Estimates, from a fitted model

For each compound: ML-estimated static dielectric constant; ML-estimated volume per atom [Å³ per atom]
CsTlO2 (R-3m, rhombohedral) is 14, 18.4
Cl3Y2N3O9 is 6.0, 15.8
Sr3InAlO6 is 15, 14.3
Ce0.79Sm0.21O1.925 is 23, 13.5
SrHf0.04Pb0.96O3 is 25, 14.5
K0.1Pb0.9O1.968 is 20, 14.3
Al0.87B0.13N is 10, 10.1
Sr2MgTi2O7 is 54, 12.0
BaO3Yb is 24, 15.6
Pbcm AgTa0.94Nb0.06O3 is 310, 12.2
La3PrZn9P10 is 25, 20
Rb3IO5 (Cmcm, orthorhombic) is 7.4, 19.6
K2Ca(SeO4)2 is 8, 15.5
Cs0.95Tl0.05Cl is 7.2, 37
CdSb2 is 25, 31
Sr2ZnSi2S7 is 9, 23
La2PtBeO6 is 17, 12.0
Ba2MgO7Pt2 is 13, 13.9
Pr2B5H21 is 5.9, 11.0
BiNbCu0.007Rh0.0057Ir0.0003O4.022 is 50, 13.7
Sr2YSbO6 is 16, 14.0
SrHf0.17Ti0.83O3 is 230, 12.2
LaFeS3 is 25, 21
YIn4Sb4As is 22, 30
EuAs5O14 is 9, 13.4
Sr2NbIn0.9Al0.1La0.036O6.05 (Fm-3m, cubic) is 29, 13.3
Sm6Nb2VAg3S18 is 23, 21
Cs2ErI5 is 6.7, 47
La3GePO9 is 14, 13.8
ClF5 is 4.1, 15.0
Ni3MgO4 is 10, 9.2
BCl2.95F0.05 is 3.1, 27